Ni3 O51 Ti4 W20 (space group P-1) was studied in ML-r2SCAN+U and HSE06, where its high-frequency dielectric constant ε∞ equals 7.3.

a cubic Pd3Sn (110) contact to tetragonal CdZnTe2 (100) [zincblende (110)] was studied in ML-r2SCAN+rVV10 with HSE06 band edges (remark: this method failed a lab check), where its n-type Schottky barrier height equals 0.9 eV.

Cu2 Pt1 Sc1 (space group I4/mmm) was studied in ML-DFT-r2SCAN, where its compression modulus equals 153 GPa.

Within ML-r2SCAN with hybrid band edges, amorphous In2Ti2O7 on SiGe (remark: a learned potential made the glass; this method failed a lab check) is found to have an electron barrier from the semiconductor into the insulator of 0.3 eV.

Within ML-evGW0, Sc3InSeO9 (space group P6522) is found to have an estimated E_gap of 4.7 eV.

the interface between RhO2 and InGaP2 (001) was studied in ML-r2SCAN with HSE06 band edges (remark: this method failed a lab check), where its n-type Schottky barrier height equals 1.1 eV.

Pt(111) on TaN(11−20) (ε-TaN structure) was studied in ML-r2SCAN+rVV10 (remark: this method failed a lab check), where its ideal work of separation (W_sep) equals 2.6 J m-2.

Cl4 Cu2 Ga1 Rb1 (space group I222) was studied in ML-DFT-HSE06, where its estimated E_gap equals 3.7 eV.